Machine-learning estimates, not calculations

With ML-predicted HSE06, we obtain for the B_C-Ge_Si complex in 3C-SiC (F-43m) a fixed-charge binding energy for B_C(0) + Ge_Si(0) → B_C–Ge_Si(0) of 0.2 eV.

Calculations on N substituting for O adjacent to one Cd atom in place of a host Zr atom in m-ZrO2 with ML-predicted HSE06 yield a binding energy (positive if they attract) (Cd_Zr(-2) + N_O(+1) → Cd_Zr–N_O(-1)) of 1.03 eV.

Calculations on a complex of Mg on the Si site and interstitial O in α-quartz SiO2 with estimated HSE06 yield a binding energy at E_F = mid-gap of 1.11 eV.

Calculations on the Si interstitial with La at a site normally held by Si as its nearest neighbour in silicon with ML-estimated HSE06 yield a binding energy (positive if they attract) (Fermi level at the valence band's top) of 1.36 eV.